ML estimates for real and hypothetical materials (not calculations):

With ML-HSE06, we obtain for In on the Cd site in SnCd₂SiAs₄ (I4̄) (remark: further charges may be stable) a charge-state transition level (+/0) referenced to the VBM of 0.89 eV.
With ML-r2SCAN with HSE06 band edges, we obtain for Cl on the O site in Mg₂SiO₄ (Pnma) (remark: further charges may be stable) a charge-state transition level (+/0) referenced to the VBM of 5.68 eV.
With ML-HSE06, we obtain for Y on Cd's site in AgCdYSe3 (Cm) (remark: further charges may be stable) a charge-state transition level (+/0) referenced to the VBM of 1.64 eV.
With ML-r2SCAN with HSE06 band edges, we obtain for Al on the Zn site in TaZn₂N₃ (Cmc2₁) (remark: further charges may be stable) a charge-state transition level (+/0) referenced to the VBM of 3.26 eV.
Calculations on S on the Co site in Co₂GeS₄ (Pmn2₁) with ML-HSE06 (remark: further charges may be stable) yield a charge-state transition level (+/0) referenced to the VBM of 0.49 eV.
With ML-HSE06, we obtain for interstitial O in WNb₂O₈ (P6₃/mmc) (remark: further charges may be stable) a charge-state transition level (+/0) referenced to the VBM of 1.70 eV.
With ML-r2SCAN with HSE06 band edges, we obtain for Zr on the Y site in Y₂Ra₃O₆ (I4/mmm) (remark: further charges may be stable) a charge-state transition level (+/0) referenced to the VBM of 3.50 eV.
With ML-HSE06, we obtain for Ag on the Ga site in GaAg₃SrSe₄ (C2/c) (remark: further charges may be stable) a charge-state transition level (+/0) referenced to the VBM of 0.01 eV.